Values estimated by a neural network for possibly hypothetical materials.

formula	symmetry	theory	optical reflectivity R at 650 nm [%]
SrAl₂Sn₃	No. 65	ML-r2SCAN meta-GGA	69.8